Learned estimates of DFT results for known or invented materials (not simulated directly)

ML-r2SCAN with HSE06 band edges run on V2Ga5 on SiGe(110) (remark: this method failed a lab check) finished: electron barrier = 0.7 eV
ML-r2SCAN+rVV10 with HSE06 band edges run on monolayer α-In2Se3 (octahedral In down)/1T-TaS2 interface (remark: this method failed a lab check) finished: electron barrier = 0.0 eV
ML-HSE06 hybrid DFT run on Sr2YNi2GaO7 in Ima2 finished: predicted band gap = 2.9 eV
ML-rev-vdW-DF2 run on rhombohedral C6MoTi5 in R3, rhombohedral finished: predicted band gap = 0.0 eV
ML-r2SCAN+rVV10 run on monoclinic F8Sn2Zr in C2/m, monoclinic finished: mean electron mass = 2.0 m_e
ML-HSE06 hybrid DFT run on orthorhombic Cl7FrPu2 in Cmmm, orthorhombic finished: predicted band gap = 3.4 eV
ML-HSE06+SOC run on Al0.125In0.875As/Ga0.25In0.75As heterostructure on a (001) GaSb substrate (remark: this method failed a lab check) finished: hole barrier from the first layer into the second = -0.1 eV
ML-r2SCAN meta-GGA run on trigonal AgAlSr2 in P-3m1, trigonal finished: plasma frequency = 3.0 eV
an ML model of a dielectric-dependent hybrid+SOC run on Y0.5La0.5InO3/SrSn0.75Hf0.25O3 heterostructure on a (001) PbSnO3 substrate (remark: this method failed a lab check) finished: electron barrier from the first layer into the second = -0.2 eV
ML-r2SCAN meta-GGA run on orthorhombic Ag5K2Ni5 in Pmmm, orthorhombic finished: bulk modulus = 73 GPa
ML-HSE06 hybrid DFT run on La2SiAsP in Pmmn finished: predicted band gap = 0.0 eV
ML-r2SCAN meta-GGA run on Cs4EuMg3F12 in P21/m finished: mean electron mass = 0.5 m_e
ML-r2SCAN with HSE06 band edges run on YCu2 contact to GaAs(001) (remark: this method failed a lab check) finished: electron barrier = 0.3 eV
ML-r2SCAN+rVV10 run on IrO2(101) [P42/mnm] on a W(100) [Im-3m] substrate (remark: this method failed a lab check) finished: work of separation = 5.7 J/m²
ML-r2SCAN meta-GGA run on Au in Fm-3m, dilute Te solute finished: heat of solution from its element = 0.9 eV
ML-RPBE run on rhombohedral Ag3CrS8Ti3(0001) surface in R-3m, rhombohedral finished: adsorption energy of C by RPBE = 4.5 eV
ML-r2SCAN meta-GGA run on monoclinic AgGa5S8 in C2, monoclinic finished: bulk modulus = 45 GPa
ML-r2SCAN meta-GGA run on hexagonal monocalcium aluminate in P63, hexagonal finished: static permittivity = 9
ML-HSE06 hybrid DFT run on monoclinic BrClFTi2 in C2/m, monoclinic finished: predicted band gap = 1.5 eV
ML-r2SCAN meta-GGA run on rhombohedral Cs11H15C2Br6N6 in R3m, rhombohedral (remark: without LO-TO splitting) finished: top optical phonon = 3369 cm-1
ML-r2SCAN+U run on orthorhombic La3O3Se(100) surface in Pnma, orthorhombic finished: surface energy = 0.7 J/m2
ML-HSE06 hybrid DFT run on triclinic BrF3RbSb in P-1, triclinic finished: electronic permittivity = 2.7
ML-r2SCAN meta-GGA run on hexagonal vanadium in P63/mmc, hexagonal, Hf in dilute solid solution finished: heat of solution from its element = 0.7 eV
ML-r2SCAN meta-GGA run on hexagonal Cu2Ga4In2YZn9 in P-6m2, hexagonal finished: phonon-limited resistivity at 300 K = 18 μΩ cm
ML-DD-RSH-CAM run on CeThO4 in Fd-3m, N on O's site (remark: further charges may be stable) finished: transition level above valence band (+1/0) = 2.3 eV
ML-r2SCAN meta-GGA run on CrB contact to β-Ga2O3(-201) finished: interface energy = 1.8 J/m²
ML-r2SCAN+rVV10 run on monoclinic N3TeZn2(10-1) surface in C2/m, monoclinic finished: surface energy = 0.4 J/m2
ML-r2SCAN meta-GGA run on monoclinic NiP2Rh3 in C2/m, monoclinic finished: predicted band gap = 0.0 eV
ML-PBEsol+U run on cubic ClF22FrRa3Ti3 in F-43m, cubic finished: static permittivity = 8
ML-r2SCAN meta-GGA run on orthorhombic CaLaNi2(010) surface in Amm2, orthorhombic finished: surface energy = 0.7 J/m2
ML-r2SCAN+rVV10 with HSE06 band edges run on monolayer GaS/Zn(10-10) interface (remark: this method failed a lab check) finished: electron barrier = 0.7 eV
ML-r2SCAN+rVV10 run on glassy Sn18.2Al12In6.2O63.6 (remark: a learned potential made the glass) finished: Young's modulus = 137 GPa